Output of a DFT surrogate for real and hypothetical materials:

We ran ML-DFT-r2SCAN on Zr2Cu2Te2S (space group C2/m) and found that its plasma frequency is 1.89 eV.
When Al0.46Y0.31Hf0.23Ox glass is calculated with ML-r²SCAN+rVV10 (remark: a learned potential made the glass), the formation energy per atom is -3.56 eV atom⁻¹.
When the (116) surface plane of scandium manganese cobalt silicide (ScMnCoSi2) (space group I-4m2) is calculated with ML-DFT-r2SCAN, the E_vac − EF is 4.19 eV.
We ran ML-DFT-HSE06 on Tl(NO3)2 (space group P1) and found that its predicted bandgap is 3.53 eV.